Compound & Symmetry & System & Theory & Remark & Ionization energy [eV] \\
\hline
Co3O7 & C2/c & (001) surface, from the bulk band edges & ML-r²SCAN+U & - & 7.5 \\
MgTiN$_{2}$(001) slab & I4$_{1}$/amd, #141 & from the bulk band edges & ML-HSE & - & 4.6 \\
Nd$_{4}$Al$_{2}$O$_{9}$(010) slab & Pmna, #53 & from the bulk band edges & ML-HSE & 4f levels left out & 5.5 \\
Mg$_{5}$Be$_{7}$As$_{8}$(100) slab & P$\bar{4}$2m, #111 & from the bulk band edges & ML-r²SCAN+rVV10 & - & 4.6 \\
C$_{12}$H$_{12}$CoN$_{10}$O$_{10}$S$_{2}$(100) slab & P$\bar{1}$, #2 & from the bulk band edges & ML-r²SCAN+rVV10 & - & 5.7 \\
monoclinic ErO(OH) & - & (001) facet, from the bulk band edges & ML-HSE & 4f levels left out & 5.4 \\
Ca$_{4}$ScAsS$_{4}$(001) slab & I4/mmm, #139 & from the bulk band edges & ML-r²SCAN & - & 3.5 \\
KBiPa$_{2}$O$_{7}$(100) slab & Pmc2$_{1}$, #26 & from the bulk band edges & ML-HSE & - & 5.7 \\
Y$_{2}$AgAuO$_{4}$(0001) slab & P$\bar{6}$m2, #187 & from the bulk band edges & ML-r²SCAN+rVV10 & - & 4.1 \\
Cs2NiAs2 & Cmcm & (151) surface, from the bulk band edges & ML-r²SCAN+rVV10 & - & 1.9 \\
TlPO$_{4}$·H$_{2}$O(001) slab & P$\bar{1}$, #2 & from the bulk band edges & ML-r²SCAN & - & 7.7 \\
(110)-oriented LaBaKSiO5 surface & Ima2, #46 & from the bulk band edges & ML-HSE & - & 4.6 \\
LaTiSbO6 & P2/c & (010) surface, from the bulk band edges & ML-r²SCAN & - & 7.2 \\
Ra$_{2}$CuO$_{2}$Br(31$\bar{1}$) slab & C2/m, #12 & from the bulk band edges & ML-HSE & - & 4.3 \\
CuHgF8 & P-1 & (10-2) surface, from the bulk band edges & ML-HSE & - & 10.2 \\
CdHfO$_{3}$(0001) slab & R$\bar{3}$, #148 & from the bulk band edges & ML-HSE & - & 6.8 \\